Estimated by a model fitted to DFT

Calculations on tetragonal AgAlTe$_2$(110) covered by tetragonal Hf$_5$Te$_4$(110) with estimated r2SCAN+rVV10 (remark: this method failed a lab check: work of separation) yield a W$_{sep}$ of 0.64 J/m2.